Estimates only: a machine-learned model predicted what each named method would give, and no value below is a calculation or measurement. Some random noise has been added.

According to ML-predicted HSE, the binding energy (positive if they attract) (between neutral defects) for substitutional As next to substitutional Cr (As_Si–Cr_Si) in silicon equals 1.9 eV.
For the (Cl_O–Pt_i) defect complex in rutile titanium(IV) oxide (P4_2/mnm), the pair binding energy for neutral defects (> 0 is attractive) expected from ML-predicted HSE is about 0.3 eV.
As for an interstitial Hf atom attached to a monovacancy with three Te substituted in its first shell in Si, the incremental binding energy (separate cluster and interstitial minus the combined complex, all neutral) with ML-predicted HSE comes out at 1.5 eV.
Result for a nearest-neighbor Li_i–Pd_Sr pair in tetragonal TiSrO3, ML-predicted HSE level, association energy for neutral pair from neutral constituents (energy cost of separating the pair): 2.8 eV.
Method: ML-predicted HSE; property: interstitial trapping energy; structure: diamond-cubic Ge (Fd-3m) containing interstitial Cr attached to a vacancy with two Zn on neighbouring lattice sites (remark: all defects neutral); value: about 2.25 eV.
Result for the Al₃Sc(111)/B-terminated aluminium diboride-structured HfB₂(0001) stack with Cr at an areal density of 4.5 nm^-2 between the layers (remark: not checked against measurements), ML-predicted r²SCAN level, relaxed work of adhesion: 2.8 J m⁻².
Here the segregation energy (energy change on moving the dopant from inside the semiconductor to its most stable interface site) for one B atom in place of a host Si atom at the buried interface of CuTe (relaxed from COD 1526237)-covered Si(100) (remark: an idealized interface) is given by ML-predicted r²SCAN as about -0.8 eV.
ML-predicted r²SCAN puts the interfacial work of separation for the interface between Pt(001) and antifluorite-structured Li₂O(110) containing a sheet density of 1.2e15 S atoms per cm² (remark: not checked against measurements) at 0.63 J m⁻².
Next is Mg substituting for Si at the Si(100) face beneath a layer of CuSe₂ (remark: an idealized interface), where ML-predicted r²SCAN puts the interfacial segregation energy (energy at the preferred interface site, taking the semiconductor interior as zero) at -2.9 eV.
The ML-predicted HSE functional places the binding energy for Au occupying one W site and one P atom in place of a host Se atom side by side in 1L WSe₂ (remark: all defects neutral) at 0.8 eV.
Note on the Sc interstitial paired with the Ta interstitial in zincblende SiGe (an ordered alloy): binding energy (positive if they attract) (between neutral defects) with ML-predicted HSE is 1.4 eV.
For the binding energy (positive = bound) for neutral pair from neutral constituents of S at an interstitial site adjacent to Mo at an interstitial site (Sᵢ–Moᵢ) in α-quartz GeO₂, ML-predicted HSE yields 4.1 eV.
